Output of a DFT surrogate (not simulated directly):

[ML-r2SCAN meta-GGA] GdTiTaO₆ (space group Pnc2): high-frequency dielectric constant ε∞ = 5.04
[ML-HSE06 with spin–orbit coupling] interface of AlGaAs (12.5% Al) with GaAs, (110) orientation, at the in-plane lattice constant of GaAs (remark: this method failed a lab check): ΔEv (Al₀.₁₂₅Ga₀.₈₇₅As relative to GaAs) = -0.07 eV